None of the values below was calculated or measured; each is a machine-learned estimate of what the named method would yield. Some random noise has been added.

At the ML-estimated HSE06 level, the pair binding energy (neutral charge states, negative if unbound) for a vacancy on the N sublattice in the first coordination shell of Mn on the B sublattice in BN (P63/mmc) is 3.2 eV.
With ML-estimated HSE06, the association energy (energy released on pairing, with all species neutral) for a pair of adjacent defects in In0.5Ga0.5As, with In and Ga in alternate (001) planes (the real alloy is mostly random) comprising substitutional Sc on the Ga site and Ru occupying one Ga site is 0.18 eV.
In the case of the first-neighbour pair formed by vanadium on the Zn sublattice and substitutional N on the Te site in zinc-blende ZnTe (remark: all defects neutral), the pairwise binding energy from ML-estimated HSE06 is about 2.5 eV.
Based on ML-estimated HSE06, the pair binding energy (neutral charge states, negative if unbound) for one Cr atom in an interstitial position in the first coordination shell of P on the Si sublattice in 3C-SiC is estimated at 1.07 eV.
For the first-neighbour pair formed by a single Ti atom replacing Cu and Bi at a site normally held by O in Cu2O, the defect-pair binding energy (all species neutral, positive for attraction) at the ML-estimated HSE06 level of theory is 1.63 eV.
